Surrogate-model predictions

| crystal | system | functional | result |
|---|---|---|---|
| diamond-cubic Ge | Si in place of one Ge atom paired with Sn on the Ge site | ML-estimated HSE06 | E_B (neutral) 0.01 eV |
| silicon | complex of Cd at a site normally held by Si and the C-on-Si substitution at nearest-neighbour separation | ML-HSE06 | binding energy for all-neutral constituents 0.89 eV |